Mg₃BaO₄ [No. 65], O monovacancy (V_O), in the growth regime where the defect forms most readily
functional: ML-r²SCAN with HSE06 band edges
remark: further charges may be stable
formation energy with Fermi level in mid gap: -0.55 eV

MgSiSbP [No. 9], Si-on-Mg antisite defect (Si_Mg), in the growth regime where the defect forms most readily
functional: ML-r²SCAN with HSE06 band edges
remark: further charges may be stable
formation energy with Fermi level in mid gap: 1.47 eV

Er₃CuSnS₇ [No. 173], Sn-site Al (Al_Sn), in the growth regime where the defect forms most readily
functional: ML-r²SCAN with HSE06 band edges
remark: further charges may be stable
formation energy with Fermi level in mid gap: 0.11 eV

Li2InBTe4 [I-4], Be on B's site
functional: an ML model of the study of a defect (r²SCAN+rVV10, against HSE06's band edges)
remark: further charges may be stable
defect's formation energy in mid-gap, under the growth that favours it: -0.08 eV

K₆BaNa₂SnTe₇ [No. 11], Ba-site Al (Al_Ba), in the growth regime where the defect forms most readily
functional: ML-r²SCAN+rVV10 with HSE06 band edges
remark: further charges may be stable
formation energy with Fermi level in mid gap: 1.45 eV

Cu(HSeO3)2 [P21/c], In on Cu's site
functional: an ML model of the study of a defect (r²SCAN, against HSE06's band edges, with one trapped carrier's self-interaction removed)
remark: further charges may be stable
defect's formation energy in mid-gap, under the growth that favours it: 1.44 eV

Cu2BeO3 [Imm2], interstitial Cu, in the growth that favours it most
functional: ML-r²SCAN with HSE06 band edges
remark: further charges may be stable
formation energy with Fermi level in mid gap: 2.48 eV

Ag₂ZnSnS₄ [No. 121], S-site As (As_S), in the growth regime where the defect forms most readily
functional: ML-r²SCAN with HSE06 band edges
remark: further charges may be stable
formation energy with Fermi level in mid gap: 1.30 eV

Sc₂Se₃ [No. 70], C interstitial (Cᵢ)
functional: an ML model of the study of a defect (r²SCAN, against HSE06's band edges)
remark: further charges may be stable
defect's formation energy in mid-gap, under the growth that favours it: 3.83 eV

Sr₄Ta₂O₉ [No. 176], Sr-site Sc (Sc_Sr), in the growth regime where the defect forms most readily
functional: ML-r²SCAN with HSE06 band edges
remark: further charges may be stable
formation energy with Fermi level in mid gap: -0.23 eV

Li₈TiS₆ [No. 185], Li self-interstitial (Liᵢ), in the growth regime where the defect forms most readily
functional: ML-r²SCAN with HSE06 band edges
remark: further charges may be stable
formation energy with Fermi level in mid gap: -0.34 eV

Ti15VS32 [C2/m], interstitial S, in the growth that favours it most
functional: ML-r²SCAN with HSE06 band edges
remark: further charges may be stable
formation energy with Fermi level in mid gap: 0.87 eV

Ga₇Se₁₀ [No. 155], Se-site F (F_Se), in the growth regime where the defect forms most readily
functional: ML-r²SCAN+rVV10 with HSE06 band edges
remark: further charges may be stable
formation energy with Fermi level in mid gap: 1.24 eV

As₂Se₃ [No. 14], As-site Sn (Sn_As), in the growth regime where the defect forms most readily
functional: ML-r²SCAN+rVV10 with HSE06 band edges
remark: further charges may be stable
formation energy with Fermi level in mid gap: 0.74 eV

C₁₁H₂₄BrNO₂ [No. 2], O monovacancy (V_O), in the growth regime where the defect forms most readily
functional: ML-r²SCAN with HSE06 band edges
remark: further charges may be stable
formation energy with Fermi level in mid gap: 1.06 eV

K₂SrP₄O₁₂ [No. 82], Sr-site La (La_Sr), in the growth regime where the defect forms most readily
functional: ML-r²SCAN with HSE06 band edges
remark: further charges may be stable
formation energy with Fermi level in mid gap: -0.19 eV